Rough figures, taken from calculations and perturbed at random

crystal	space group	case	theory	remark	result
zinc-blende GaAs	-	V_As vacancy paired with a vacancy on the Ga site	approximate HSE06	v_As can rearrange into a lower defect; v_Ga can rearrange into a lower defect	binding energy for E_F pinned at the valence band's top 1.95 eV
beta-Si3N4	-	complex of O replacing a N atom and a V_Si vacancy	approximate HSE06	the host may rearrange around O_N–v_Si(0); O_N–v_Si can rearrange into a lower defect; the host may rearrange around O_N(0); v_Si can rearrange into a lower defect	binding energy (positive if they attract) (between neutral defects) 5.87 eV
4H-SiC	-	empty C lattice site and the Ge_Si substitutional defect side by side	approximate HSE06	-	stabilization energy of the pair in Ge_Si(0) + v_C(+2) → Ge_Si–v_C(+2) 0.43 eV
β-Ga2O3	C2/m	Sn_Ga-V_O complex	approximate HSE06	-	binding energy (positive if they attract) (between neutral defects) 0.45 eV